Machine-learning estimates for real and hypothetical materials

- La7GdCu2O20 (Cc, no. 9): ML-r²SCAN+rVV10 formation energy -2.67 eV/atom
- Co(SO4)F(010) slab (P-1, no. 2): ML-r²SCAN+U ionization energy 8.73 eV
- Pnma strontium carbonate (101) on an Ia-3 scandium oxide (110) substrate: ML-r²SCAN+rVV10 with HSE06 band edges valence offset (film less substrate) -0.75 eV
- Na5(PO4)Se(100) slab (P4/nmm, no. 129): ML-r²SCAN surface energy 0.55 J/m2
- titanium nitride (001)/aluminum fluoride (01−12): ML-r²SCAN+rVV10 with HSE06 band edges electron barrier 1.53 eV
- Mg2B24C (P-4n2), interstitial H: ML-HSE06 (remark: further charges may be stable) transition level above valence band (0/-1) 2.69 eV
- Al in Rh at 550 K: ML-r²SCAN free energy of segregation to grain boundaries -0.18 eV
- Hg0.0625Zn0.9375Se0.5Te0.5/In0.6875Ga0.3125As0.1875P0.8125 on a (110) Ge substrate: ML-HSE06+SOC (remark: this method failed a lab check) electron barrier from the first layer into the second -0.37 eV
- ZrNiGe2 (Cmcm): ML-r²SCAN shear modulus 51 GPa
- InNiF4 (C2/c, no. 15): ML-r²SCAN+U predicted band gap 1.25 eV
- amorphous Al24Se76: ML-r²SCAN+D3 (remark: a learned potential made the glass) formation energy -0.39 eV/atom
- amorphous Al77Si18Zr5 oxynitride with 65% N: ML-r²SCAN (remark: a learned potential made the glass) static dielectric constant 10.4